Learned estimates of DFT results (not calculations).

* GdHfF7 (P21/c), at 300 K: ML-DFT (r2SCAN) median speed (heat carriers) 2.19 km/s
* NbAu2 (Pnma): ML-DFT (r2SCAN) elastic constant (C33) 272 GPa
* ordered Al0.75Ga0.25AsIr6 (#8): ML-DFT (r2SCAN) lead of parallel spins over the best other order 0 meV per magnetic atom
* Sr2La6Ge2As6P (P-6m2): ML-r2SCAN+rVV10 resistivity times mean free path along worst axis 174 ×10⁻¹⁶ Ω m²
* ordered Sr0.5Ca0.5TiO3 (#26): ML-DFT (r2SCAN) bulk over shear modulus 1.81
* C22H19NOSe (P1): ML-hybrid DFT (HSE06) predicted least direct gap with spin-orbit coupling 3.06 eV
* K4TaP2S9 (R3m): ML-r2SCAN+rVV10 hole mass (along c) 7.1 m_e
* cubic V3Sb(100)/rhombohedral AgScO2(0001), fit 2: ML-r2SCAN+rVV10 with HSE06 band edges (remark: this method failed a lab check) hole barrier 2.35 eV
* LuCu2O4 (#88), T/K = 300: ML-DFT (r2SCAN) four phonon percent of heat carrying phonons scattering 3.48
* Ti3SnO (#63): ML-DFT (r2SCAN) reflectance (633 nm) 53.6 %
* Cu3Po2S (#189): ML-r2SCAN+rVV10 lowest plasmon 14.1 eV
* Pt16H20Cl6N6O2Mo (P-1): ML-r2SCAN+rVV10 magnetisation 0.013 T
* YMnNiGe2 (P4/nmm): ML-DFT (r2SCAN) colour CIELAB (L*) 75.3
* ordered Ba2Ge0.5Sn0.5S4 (#26), (010)-oriented surface, from the bulk band edges: ML-r2SCAN+rVV10 electron affinity 2.05 eV
* YTeO4F (#12): ML-r2SCAN + SOC valence spin splitting 0.00 meV
* Pd8NiTe2 (#12): ML-DFT (r2SCAN) (remark: probably metallic, and in good metals electrons carry most of the heat) minimum lattice thermal conductivity 0.653 W/(m K)
* Rb6NaRe2MoAsO16 (P-1): ML-DFT (r2SCAN) hole density of states mass 18.8 m_e
* Ba2MgIn (#63): ML-DFT (r2SCAN) interband ε2 (0.75 eV) 31.3
* BiSnAl2 (#225): ML-DFT (r2SCAN) reflectance (450 nm) 75.4 %
* Y6Ga13Zn4 (#229): ML-DFT (r2SCAN) absorption of a small sphere in water (400 to 700 nm) 11.0 μm²/μm³
* NaRh5B3 (P4/nmm): ML-DFT (r2SCAN) cohesive energy 5.57 eV/atom
* Sm2Rh3Ge5 (Ibam): ML-DFT (r2SCAN) density 8.97 g/cm³
* Zr6PtAl2 (#189): ML-DFT (r2SCAN) states at Fermi level with spin-orbit coupling 0.96 per eV per atom
* Nb6Ni2B (#189): ML-DFT (r2SCAN) width of hyperbolic range 0.000 eV